These notes report only estimates from a machine-learned model of what the named methods would give, not calculations or measurements. Some random noise has been added.

In the surrogate r2SCAN+rVV10 description of Zn(0001) on Ti-ended Ti5Si3(10-11) (Mn5Si3 structure) with O at 0.57 monolayer coverage between them (remark: this method has passed no lab check, and failed one on pairs that react), the work of separation (relaxed separated slabs minus the joined interface, per unit area, with the impurity on its preferred side) is 0.6 J/m².
Surrogate r2SCAN+rVV10 relaxed work of separation (impurity left on the energetically preferred surface) for anti-rutile-type Ti2N(101) covered first with H impurities at 2.6e14 cm⁻² and then with Bi(0001) (remark: this method has passed no lab check, and failed one on pairs that react): about 1.4 J/m2.
Question: For Au at a site normally held by Ge as a nearest neighbour of Nb on the Si sublattice in SiGe, ordered as zinc blende (the real alloy is random), what is the binding energy (drop in energy from two distant neutral defects to one neutral pair) in surrogate HSE06? Answer: about 1.34 eV.
The relaxed adhesion energy (work per area to split the interface, minimized over which surface keeps the impurity) for an overlayer of Nb(110) on N-ended Ta2N(-12-11) (ε-Fe2N structure) with 2.9e14 atoms/cm² of F at the buried interface (remark: this method has passed no lab check, and failed one on pairs that react), according to surrogate r2SCAN+rVV10, is about 2.89 J/m².
Our surrogate r2SCAN+rVV10 estimate of the work of separation (relaxed separated slabs minus the joined interface, per unit area, with the impurity on its preferred side) for the Cu(111)/CrB-type VB(101) interface after the addition of Zr impurities at 1.0e15 cm⁻² (remark: this method has passed no lab check, and failed one on pairs that react) is about 3.34 J/m².
With surrogate HSE06, the neutral-state binding energy for the Nb-on-Si substitution directly beside substitutional Sn on the Ge site in SiGe, ordered as zinc blende (the real alloy is random) is about -0.1 eV.
Checked the surrogate r2SCAN segregation energy per atom (most stable interface position minus a position inside the semiconductor) for an interface between SrSi and SiGe(110) containing C at an interstitial site (remark: an idealized interface) and got -1.8 eV.
Property: binding energy (neutral pair relative to its separate neutral parts, positive if bound); system: a single Ag interstitial with Br at a site normally held by O as its nearest neighbour in α-quartz SiO2; surrogate HSE06 value: -0.1 eV.
The surrogate r2SCAN minimum segregation energy (interface minus semiconductor interior, at the most favourable site) for the alpha-FeSi2 (tetragonal)/Si(001) interface with interstitial Nb (remark: an idealized interface) is -1.6 eV.
At the surrogate r2SCAN+rVV10 level, the work of separation after relaxation for the Zr(0001)/Sc2O3(110) (bixbyite structure) junction incorporating 12.5 S atoms per square nanometre (remark: this method failed a lab check: a work of adhesion's change between two substrates) is 0.7 J/m2.
In the case of a dopant-vacancy complex of composition Al2V in Si (Fd-3m) with a single Nb interstitial attached (remark: all defects neutral), the interstitial-to-cluster binding energy from surrogate HSE06 is 2.25 eV.
This section concerns the PdSi (MnP type)/Si(110) heterointerface hosting the Se_Si substitutional defect (remark: an idealized interface), whose bulk-to-interface transfer energy (dopant energy at the best interface site minus that in the semiconductor) in surrogate r2SCAN is -2.18 eV.
Using surrogate HSE06, we find that the neutral complex binding energy for the nearest-neighbour pair of S occupying one Se site and Cr substituting for W in monolayer WSe2 is 0.57 eV.
